ML estimates for materials that may not exist

crystal  symmetry  method  phonon contribution to the Helmholtz free energy (T = 298 K) [meV/atom]
MgNiMn₃O₈  R3̄m  ML-r2SCAN+U  61